Estimated by a model fitted to DFT

monoclinic hafnium oxide, defect pair of an interstitial vanadium atom and a La dopant on a Hf site by ML-estimated HSE06 hybrid DFT (remark: shallow levels aren't counted) -> E(2+/+) - E$_{VBM}$ 2.64 eV